Estimated by a model fitted to DFT

- tetragonal Nb4N5(100) grown on orthorhombic Cs2Se3(110): ML-predicted r2SCAN+rVV10 (remark: this method failed a lab check: work of separation) work of separation 1.1 J/m²
- orthorhombic LaRh(111) grown on B2 HoMg(100): ML-predicted r2SCAN+rVV10 work of separation 2 J/m²